Estimates, from a fitted model

For each compound: ML-estimated a-axis lattice constant [Å]; ML-estimated volume per atom [Å³ per atom]; ML-estimated polycrystalline shear modulus [gigapascals]; ML-estimated bulk modulus B [GPa]; ML-estimated Debye temperature [kelvin]
HgSe0.64S0.36 (space group F-43m) is 6.152 26.9 15.5 58 150
YMn6Si6 (space group P6/mmm) is 5.486 13.09 118 158 650
Si0.9Ge0.1C (space group F-43m) is 5.124 10.54 187 219 1000
Rb2S7N2 (space group Fd-3m) is 11.70 25.3 6.4 11.4 170
Fe3Br (space group I4/mmm) is 3.992 15.85 26.3 57 250
BaTb2PtS5 (space group P4/mbm) is 8.10 22.6 36.4 74 260
KSn3 (space group I4/mcm) is 9.34 32.3 11.4 23.4 170
CeNiSi (space group P4/nmm) is 4.230 19.24 38.6 86 270
CeRhPO (space group P4/nmm) is 4.036 16.56 56 117 320
RbNaCO5 (space group P6_3/mmc) is 6.212 14.85 12.2 28.3 280
Si0.94Ge0.06C (space group F-43m) is 5.061 10.52 186 218 1100
NbTc (space group Pm-3m) is 3.224 15.87 115 238 440
Mn12Sc (space group I4/mmm) is 7.92 13.13 77 124 450
Pr3Gd5O12 (space group Ia-3d) is 10.46 15.74 59 132 370
Ho3.1RhMg1.9 (space group F-43m) is 12.42 24.8 23.9 61 210
CuRh1.83Pt0.17Se4 (space group Fd-3m) is 10.86 19.23 24.9 98 200